compound	space group	case	theory	remark	result
Hf-Al-P-O glass (cation ratio Hf:Al:P = 51:25:24)	-	-	ML-r²SCAN+rVV10	a learned potential made the glass	tensile modulus 110 GPa
gallium-germanium-silicon-selenium-sulfur glass (4 at.% Ga, 35 at.% Ge, 10 at.% Si, 23 at.% Se and 28 at.% S)	-	-	an ML model of a learned potential	-	ρ<sub>mass</sub> 3.66 g/cm^3
PrAgGe	P6<sub>3</sub>mc, No. 186	Ag_Ge–Ge_Ag double antisite, charge: 0	ML-DFT-r2SCAN	-	swap energy ΔE<sub>swap</sub> for two nearby atoms 1.29 eV
P43212 SiO2(001) on I-42d CuGaSe2(110), fit 2	-	-	ML-r²SCAN+rVV10	this method failed a lab check	interfacial work of separation 1.18 J/m2
Co<sub>5</sub>Zn<sub>2</sub>Sb	I4/mmm, No. 139	-	ML-DFT-r2SCAN	-	bare plasma frequency ω<sub>pl</sub> 4.34 eV
Ta<sub>16.2</sub>Sc<sub>8.5</sub>Si<sub>7.3</sub>Al<sub>4.8</sub>O<sub>39.9</sub>N<sub>23.4</sub> glass	-	-	ML-DFT-r2SCAN	a learned potential made the glass	predicted E<sub>gap</sub> (incl. tail states) 2.68 eV
CsFeF4	Cmcm	(111) surface	ML-r²SCAN+U	-	specific surface energy 0.34 J/m2
In<sub>2</sub>AgP<sub>12</sub>Au	P-42m, No. 111	-	ML-DFT-r2SCAN	-	B<sub>0</sub> 69 GPa